Estimates, from a fitted model

ML-estimated melting point T_m [K]
Gd6CdH2 is 1200
iodine(I) fluoride is 350
K3LaBr6 is 900
ordered K0.5Rb0.5CaF3 is 1300
VBr3O is 390